Surrogate-model predictions

We ran ML-predicted r2SCAN+rVV10 on Al(111) in contact with Ta-terminated ε-TaN-structured TaN(0001) (remark: this method has passed no lab check, and failed one on pairs that react) and found that its interface separation energy is 4.52 J m⁻².
We ran ML-predicted r2SCAN+rVV10 on F-43m CuI(100) on top of R-3m LiRhO<sub>2</sub>(10-14) and found that its work of separation per unit area is 0.81 J m⁻².
We ran ML-predicted r2SCAN+rVV10 on Fm-3m Al(100) on top of I23 Bi<sub>12</sub>SiO<sub>20</sub>(110) (remark: this method failed a lab check: work of separation) and found that its work of separation per unit area is 1.44 J m⁻².
We ran ML-predicted r2SCAN+rVV10 on Pnma Co<sub>2</sub>Si(100) on top of Pm-3m YbIn(110) and found that its work of separation per unit area is 3.32 J m⁻².
When P6<sub>3</sub>/mmc Co(10-10) on top of Fd-3m SrPd<sub>2</sub>(100) is calculated with ML-predicted r2SCAN+rVV10, the work of separation per unit area is 2.55 J m⁻².
When I4<sub>1</sub>md NbAs(001) on top of P6<sub>3</sub>/mmc V<sub>2</sub>GaC(0001) is calculated with ML-predicted r2SCAN+rVV10, the work of separation per unit area is 4.68 J m⁻².
We ran ML-predicted r2SCAN+rVV10 on Fm-3m Rh<sub>2</sub>P(110) on top of Cmcm ScGe(111) and found that its work of separation per unit area is 2.63 J m⁻².
When F-43m CdTe(110) on top of C2/m Gd<sub>3</sub>BiO<sub>3</sub>(100) is calculated with ML-predicted r2SCAN+rVV10, the work of separation per unit area is 0.49 J m⁻².
We ran ML-predicted r2SCAN+rVV10 on Cmcm Zr3AlN(001) on I4/mmm Y2BiO2(101) and found that its work of separation per unit area is 1.85 J m⁻².
We ran ML-predicted r2SCAN+rVV10 on P6/mmm YSi<sub>2</sub>(11-20) on top of I4/mmm VNi<sub>3</sub>(001) and found that its work of separation per unit area is 3.4 J m⁻².
When Pnnm OsAs<sub>2</sub>(010) on top of I-42d AgAlSe<sub>2</sub>(103) is calculated with ML-predicted r2SCAN+rVV10, the work of separation per unit area is 1.03 J m⁻².
When P6<sub>3</sub>/mmc Nb<sub>4</sub>AlC<sub>3</sub>(0001) on top of P4/nmm Bi<sub>2</sub>OS<sub>2</sub>(001) is calculated with ML-predicted r2SCAN+rVV10 (remark: this method failed a lab check: work of separation), the work of separation per unit area is 2.8 J m⁻².
We ran ML-predicted r2SCAN+rVV10 on Pm-3m TmTl(111) on P63/mmc Zn(0001) and found that its work of separation per unit area is 1.82 J m⁻².
We ran ML-predicted r2SCAN+rVV10 on P6<sub>3</sub>/mmc Ti<sub>2</sub>InN(0001) on top of C2/m Nb<sub>6</sub>C<sub>5</sub>(11-1) and found that its work of separation per unit area is 4.17 J m⁻².
When P4<sub>2</sub>/mnm MgH<sub>2</sub>(110) on top of I-42m Cu<sub>2</sub>CdSnTe<sub>4</sub>(001) is calculated with ML-predicted r2SCAN+rVV10, the work of separation per unit area is 0.61 J m⁻².
When Pm-3m TiRe(100) on I4/mmm Th2N2Te(101) is calculated with ML-predicted r2SCAN+rVV10 (remark: this method failed a lab check: work of separation), the work of separation per unit area is 2.17 J m⁻².
When Pm-3m Ti<sub>3</sub>InN(100) on top of P2<sub>1</sub>/c NdSe<sub>2</sub>(100) is calculated with ML-predicted r2SCAN+rVV10 (remark: this method failed a lab check: work of separation), the work of separation per unit area is 2.35 J m⁻².
We ran ML-predicted r2SCAN+rVV10 on Fm-3m VN(100) on top of Fm-3m Ir<sub>2</sub>P(100) and found that its work of separation per unit area is 3.22 J m⁻².
We ran ML-predicted r2SCAN+rVV10 on Fm-3m YP(100) on top of Pnma SrCaGe(001) (remark: this method failed a lab check: work of separation) and found that its work of separation per unit area is 0.86 J m⁻².
When P6<sub>3</sub>mc GaN(11-20) on top of Pnnm FeAs<sub>2</sub>(010) is calculated with ML-predicted r2SCAN+rVV10, the work of separation per unit area is 1.39 J m⁻².
When Pm-3n Mo3Si(110) on Fm-3m Pd(110) is calculated with ML-predicted r2SCAN+rVV10, the work of separation per unit area is 5.49 J m⁻².
We ran ML-predicted r2SCAN+rVV10 on P6<sub>3</sub>/mmc Mg(10-11) on top of P6<sub>3</sub>/mmc CuAlO<sub>2</sub>(11-20) (remark: this method failed a lab check: work of separation) and found that its work of separation per unit area is 1.2 J m⁻².
When Pm-3m ScPt3(111) on P42/mnm ZnF2(101) is calculated with ML-predicted r2SCAN+rVV10 (remark: this method failed a lab check: work of separation), the work of separation per unit area is 1.35 J m⁻².
We ran ML-predicted r2SCAN+rVV10 on BaNiO3(11-20) [P63/mmc] on a SiO2(001) [I-42d] substrate and found that its work of separation per unit area is 2.52 J m⁻².
When Fd-3m YPt<sub>2</sub>(100) on top of P-4m2 Si<sub>3</sub>Ge(110) [diamond structure (100)] is calculated with ML-predicted r2SCAN+rVV10 (remark: this method failed a lab check: work of separation), the work of separation per unit area is 3.6 J m⁻².
When Pm-3m RbAu(110) on top of Fd-3m C(110) is calculated with ML-predicted r2SCAN+rVV10, the work of separation per unit area is 0.98 J m⁻².
When P6/mmm AlB<sub>2</sub>(0001) on top of Fm-3m Ag(111) is calculated with ML-predicted r2SCAN+rVV10, the work of separation per unit area is 2.3 J m⁻².
We ran ML-predicted r2SCAN+rVV10 on R-3m KDyS<sub>2</sub>(10-14) on top of P3<sub>1</sub>21 Te(10-10) and found that its work of separation per unit area is 0.36 J m⁻².
When Pm-3m Sr3SnO(100) on Pm-3m Ca3BiN(100) is calculated with ML-predicted r2SCAN+rVV10 (remark: this method failed a lab check: work of separation), the work of separation per unit area is 1.05 J m⁻².
When P4/mmm NbIr(101) on top of R-3 La<sub>4</sub>Ti<sub>3</sub>O<sub>12</sub>(0001) is calculated with ML-predicted r2SCAN+rVV10 (remark: this method failed a lab check: work of separation), the work of separation per unit area is 2.15 J m⁻².
When P4/mmm CuAu(101) on F-43m CdSe(100) is calculated with ML-predicted r2SCAN+rVV10 (remark: this method failed a lab check: work of separation), the work of separation per unit area is 0.96 J m⁻².
We ran ML-predicted r2SCAN+rVV10 on Pnma BaCu2S2(101) on Pnma PbBr2(001) and found that its work of separation per unit area is 0.48 J m⁻².